Estimated by a model fitted to DFT

Q: What does ML-estimated HSE06 give for a nearest-neighbor pair of a Sn_Si substitution and C substituting for Si in β-Si3N4?
A: The binding energy (positive if they attract) (C_Si(+1) + Sn_Si(0) → C_Si–Sn_Si(+1)) is 0.6 eV.

Q: What does surrogate HSE06 give for the first-neighbour pair formed by substitutional W on the Ca site and Br on the F sublattice in fluorite CaF2 (remark: shallow levels aren't counted)?
A: The E_C − ε(+4/+3) is 8.63 eV.

Q: What does ML-predicted HSE06 give for substitutional Ge on the Hf sublattice beside B on the Si site in hafnon, HfSiO4 (remark: shallow levels aren't counted)?
A: The ε(0/-1) above the valence band maximum is 1.29 eV.

Task: estimate the ML-HSE06 result for interstitial Cu next to interstitial N in zinc-blende GaAs [F-43m].
Answer: binding energy in the neutral charge state 1.65 eV

Q: What does ML-estimated HSE06 give for the Nb_W-Sn_W complex in 2H-WS2?
A: The pair binding energy for a Fermi level at mid-gap is -0.75 eV.

Task: estimate the ML-predicted HSE06 result for Al substituting for Ga in the first coordination shell of Si at a site normally held by Sb in zinc-blende GaSb.
Answer: pair binding energy for a Fermi level at the conduction band's bottom 0.01 eV

Q: What does estimated r2SCAN give for mobile interstitial Fe [+3] in rock-salt MgO?
A: The migration enthalpy is 0.89 eV.

Task: estimate the estimated HSE06 result for the Be_Zn-Si_Ga complex in crystalline InGaZnO4, with Ga and Zn ordered in rows.
Answer: Fermi-level-dependent binding energy at the valence band's top -0.18 eV

Task: estimate the surrogate HSE06 result for Mg on W's site next to Sc on W's site in bulk 2H-WSe2.
Answer: binding energy (attraction positive) for Mg_W(0) + Sc_W(-1) → Mg_W–Sc_W(-1) 0.89 eV

Q: What does estimated HSE06 give for the Al_Sn-F_i pair in rutile SnO2 (remark: shallow levels aren't counted)?
A: The transition level above valence band (0/-1) is 1.13 eV.

Task: estimate the ML-predicted HSE06 result for fluorine on the oxygen site next to a scandium atom occupying an indium site in bixbyite In2O3.
Answer: binding energy at E_F = the conduction band's bottom 0.12 eV

Task: estimate the ML-HSE06 result for interstitial N and a single Zr vacancy on neighbouring sites in monoclinic ZrO2 [P21/c].
Answer: binding energy (attraction positive) for v_Zr(-4) + N_i(-2) → v_Zr–N_i(-6) -0.85 eV

Q: What does ML-estimated HSE06 give for a single O vacancy paired with one Li atom in an interstitial position at nearest-neighbour distance in monoclinic HfO2?
A: The pair binding energy (v_O(-1) + Li_i(+1) → v_O–Li_i(0)) is 1.24 eV.

Q: What does estimated HSE06 give for the first-neighbour pair formed by the La_Ga substitutional defect and Si on the Ga sublattice in beta-Ga2O3 [C2/m] (remark: shallow levels aren't counted)?
A: The ε(+2/+1) − E_V is 0.33 eV.

Task: estimate the ML-predicted HSE06 result for a nearest-neighbor pair of a Na atom at an interstitial site and substitutional Li on the Ga sublattice in wurtzite GaN [P63mc].
Answer: pair binding energy (Li_Ga(-1) + Na_i(+1) → Li_Ga–Na_i(0)) 1.12 eV

Task: estimate the ML-predicted HSE06 result for Al replacing a Ge atom paired with Li substituting for Ge in alpha-quartz GeO2 [P3121].
Answer: neutral complex dissociation energy 1.77 eV

Task: estimate the surrogate HSE06 result for an extra Cu atom between lattice sites paired with Re occupying one Si site at nearest-neighbour distance in α-quartz SiO2.
Answer: charge-neutral pair binding energy 2.64 eV

Q: What does surrogate HSE06 give for the Fe_Al-Sr_Al complex in wurtzite AlN [P63mc] (remark: shallow levels aren't counted)?
A: The 0/-1 ionization level above the VBM is 1.45 eV.

Task: estimate the estimated r2SCAN result for vacancy-mediated Cu_Zn (V_Zn partner), q = -2 in ZnS (zinc-blende).
Answer: hopping barrier for long-range diffusion 1.27 eV

Q: What does surrogate HSE06 give for the As_La-F_O complex in rhombohedral LaAlO3?
A: The binding energy, neutral complex from neutral partners is 1.79 eV.

Task: estimate the ML-predicted HSE06 result for a single Cl interstitial immediately neighbouring B on the Si sublattice in silicon.
Answer: fixed-charge binding energy for B_Si(-1) + Cl_i(+1) → B_Si–Cl_i(0) 0.77 eV

Task: estimate the ML-predicted HSE06 result for a Ru_C substitution beside Mg replacing a C atom in diamond (remark: shallow levels aren't counted).
Answer: depth of the 0/-1 level below the CBM 1.1 eV

Q: What does surrogate HSE06 give for the Mg-on-Sn substitution paired with As substituting for Sn at nearest-neighbour distance in α-SnO [P4/nmm] (remark: shallow levels aren't counted)?
A: The +1/-1 level relative to the VBM is 0.26 eV.

Q: What does ML-predicted HSE06 give for Si in interstitial configuration [+2] in HfZrO4 [Pc] (ordered ferroelectric)?
A: The migration enthalpy is 1.77 eV.

Q: What does ML-estimated HSE06 give for the +4 state of Zr interstitial in Sc2O3 [Ia-3] (bixbyite)?
A: The migration enthalpy is 2.32 eV.

Q: What does ML-HSE06 give for a complex of substitutional copper on the aluminum site and interstitial vanadium in α-Al2O3?
A: The complex binding energy (E_F = E_v + E_g/2, positive means attraction) is 2.85 eV.

Q: What does ML-predicted HSE06 give for mobile interstitial P [-1] in wurtzite BeO?
A: The energy barrier for diffusion (excluding formation) is 1.27 eV.

Task: estimate the ML-estimated r2SCAN result for diffusing Ru interstitials with charge +1 in Ge [Fd-3m] (diamond-cubic).
Answer: hopping barrier for long-range diffusion 0.56 eV

Task: estimate the ML-r2SCAN result for W migration by the interstitial mechanism in SiC [F-43m] (3C, charge +3).
Answer: migration barrier 2.23 eV

Q: What does ML-predicted r2SCAN give for Ni interstitial with charge +2 in bulk 2H-MoS2?
A: The migration enthalpy is 0.99 eV.

Task: estimate the surrogate HSE06 result for diffusing Se interstitials carrying total charge +2 in TiO2 (rutile).
Answer: kinetic barrier to long-range diffusion 1.1 eV

Q: What does ML-HSE06 give for interstitially diffusing N carrying total charge +1 in rhombohedral LiTaO3?
A: The migration barrier is 1.42 eV.